# Output of a DFT surrogate for materials that may not exist

crystal, method, remark, work of separation [J/m²]
film of Cu(100) (Fm-3m) on NdPO₄(010) (P2₁/c), ML-r2SCAN+rVV10, this method failed a lab check, 0.69
film of Ti(0001) (P6₃/mmc) on AgInS₂(101) (I-42d), ML-r2SCAN+rVV10, this method failed a lab check, 3.22
film of CaCN₂(01-12) (R-3m) on Sr₃As₄(010) (Fdd2), ML-r2SCAN+rVV10, this method failed a lab check, 0.55
film of KBr(100) (Fm-3m) on Rb₂HgO₂(001) (I4/mmm), ML-r2SCAN+rVV10, this method failed a lab check, 0.23